Surrogate-model predictions

Calculations on I4/mcm CoSn2(100) on Pnma LaFeO3(110) with ML-estimated r2SCAN+rVV10 (remark: this method failed a lab check: work of separation) yield a W_sep of 1 J/m^2. Calculations on P63/mcm Nb5N6(0001) on F-43m BN(111)A with ML-estimated r2SCAN+rVV10 (remark: this method failed a lab check: work of separation) yield a W_sep of 3.7 J/m^2. Calculations on the B-terminated TaB₂(0001)–Pt(111) interface with ML-estimated r2SCAN+rVV10 (remark: this method has passed no lab check, and failed one on pairs that react) yield a W_sep of 3.7 J/m^2. With ML-estimated r2SCAN+rVV10, we obtain for Cmcm Y3Ge4(001) on Fm-3m Ag(100) a W_sep of 1.6 J/m^2. Calculations on the Ta₃AlC₂(0001)/Hf₃Ge(110) interface with ML-estimated r2SCAN+rVV10 yield a W_sep of 5 J/m^2. Calculations on P63/mmc Ti3Al(20-21) on P-62m TaN(10-10) with ML-estimated r2SCAN+rVV10 yield a W_sep of 5.2 J/m^2. With ML-estimated r2SCAN+rVV10, we obtain for the CaZnF₄(001)/CaGeN₂(110) interface a W_sep of 2.1 J/m^2. Calculations on the BaMg₂Bi₂(0001)/NdOCl(001) interface with ML-estimated r2SCAN+rVV10 yield a W_sep of 0.3 J/m^2. Calculations on the CoGe₂(201)/AuSn(0001) interface with ML-estimated r2SCAN+rVV10 yield a W_sep of 1.9 J/m^2. With ML-estimated r2SCAN+rVV10, we obtain for Pm-3m HoRh(110) on R-3m NaYS2(10-14) (remark: this method failed a lab check: work of separation) a W_sep of 1 J/m^2. With ML-estimated r2SCAN+rVV10, we obtain for the MoSi₂(001)–Fe(110) interface (remark: this method has passed no lab check, and failed one on pairs that react) a W_sep of 4.3 J/m^2. Calculations on Fd-3m LuRh2(110) on P4/mbm RbAlF4(001) with ML-estimated r2SCAN+rVV10 (remark: this method failed a lab check: work of separation) yield a W_sep of 0.3 J/m^2.